At the ML-r2SCAN meta-GGA level, the (0001) surface of Sc4AgSnB8Sb [P3m1] shows a surface energy of 0.40 J/m^2. At the ML-r2SCAN meta-GGA level, a (130)-oriented Y12Fe3SiAg10Ge2 surface [Cmmm] shows a WF of 3.35 eV. At the ML-r2SCAN meta-GGA level, CaCr2S4 [Pnma] shows an estimated band-gap energy of 1.26 eV. At the ML-r²SCAN+U level, Y11CrTm12O48 [P2/m] shows a modulus of rigidity of 72 GPa.